Approximate values from a learned model:

Pt3Re on amorphous ZrO2 was studied in ML-r2SCAN meta-GGA (remark: a learned potential made the glass), where its unrelaxed work of separation equals 1.72 J m-2.